Machine-learning estimates, not calculations

estimated r2SCAN+rVV10 predicts that hexagonal AuSn(10-11)/tetragonal In(110) has a W_sep of 1.39 J/m^2.